Formula	Space group	Theory	Hole mass [m_e]
Eu(IO4)3	P6_3/m	ML-DFT (r2SCAN)	13